Compound	Space group	System	Functional	Remark	Result
ZrMoRu2	No. 225	(110) surface	ML-PBEsol	-	workfunction 4.28 eV
Ga2AlB3	No. 11	(011) surface	ML-r²SCAN	-	surface formation energy 1.07 J/m2
CaGeSb2	No. 122	-	ML-r2SCAN, quasi-harmonic to first order	-	mean linear thermal expansion coefficient at room temperature from r2SCAN 13.0 ×10⁻⁶ K⁻¹
Be5ZnO6	No. 12	(10-1) surface, from the bulk band edges	ML-HSE06	-	ionization energy 6.90 eV
Al0.625Ga0.375As0.25Sb0.75/In0.3125Al0.6875As0.75Sb0.25 interface, (001) orientation, at the in-plane lattice constant of ZnTe	-	-	ML-HSE06 + spin-orbit coupling	this method failed a lab check	valence band step from In0.3125Al0.6875As0.75Sb0.25 to Al0.625Ga0.375As0.25Sb0.75 0.27 eV
LuBe13	No. 226	(210) surface	ML-r²SCAN	-	ΔE_H* (r2SCAN) -1.02 eV
amorphous P18Se61S21	-	-	ML-r2SCAN with HSE06's shift	a learned potential made the glass; this method failed a lab check	predicted Tauc gap 1.71 eV
film of Co2FeAl (110) on La2Si2O7 (011)	-	-	ML-r2SCAN+rVV10	this method failed a lab check	work of separation per unit area 0.85 J/m2
Rb2SiH2F4	No. 12	-	ML-r²SCAN	-	conduction-band effective mass 1.19 m_0
CaPSe3 (2L)	-	-	ML-r2SCAN+rVV10	this method failed a lab check	separation energy per unit area 0.215 J/m2
Y2Pd3Al5	No. 36	(010) surface	an ML model of the study of adsorption in HSE06+D4 (starting from r2SCAN's structures)	-	energy of adsorption of CO from the D4-corrected HSE06 hybrid functional -1.73 eV
HfTe2/ML SnSe junction	-	-	ML-r2SCAN+rVV10	-	unrelaxed interfacial cleavage energy 0.33 J/m2
amorphous Sc0.9Ge0.1O1.55 on GaN	-	-	ML-r2SCAN with hybrid band edges	a learned potential made the glass; this method failed a lab check	conduction band offset (Sc0.9Ge0.1O1.55 relative to GaN) 1.79 eV
Ta3Sb in contact with GaN (0001)	-	-	ML-r2SCAN with HSE06 band edges	this method failed a lab check	n-type Schottky barrier 0.52 eV
ZrN (100)/ML Sb2Te3 junction	-	-	ML-r2SCAN+rVV10	-	unrelaxed interfacial cleavage energy 1.27 J/m2
Dy2Mo3As4	No. 14	(001) surface	ML-r²SCAN	-	surface formation energy 1.39 J/m2
V3B7	No. 12	-	ML-r²SCAN	-	bulk modulus 278 GPa
Cr	No. 229	dilute Mg solute	ML-r²SCAN	-	solution energy relative to the elemental solute 1.29 eV
GaS	No. 194	nitrogen at the sulfur position, Δμ at the growth limit of lowest defect ΔHf	ML-r2SCAN+rVV10 with HSE06 band edges	further charges may be stable	midgap formation energy 1.54 eV
KScZrHfO4	No. 160	-	ML-r²SCAN	-	bulk modulus 158 GPa
CaNbZn3Mo3F20	No. 121	-	ML-r2SCAN+U	-	hole eff. mass 21.7 m_0
NaY8Si11Ni6Ge4	No. 8	-	ML-r²SCAN	-	predicted bandgap energy 0.00 eV
amorphous (BaO)0.788(Ta2O5)0.212	-	-	ML-r2SCAN+rVV10	a learned potential made the glass	elastic modulus 46.7 GPa
MgThGe3O9	P21	(10-1) surface, from the bulk band edges	ML-r²SCAN	-	ionization energy 7.94 eV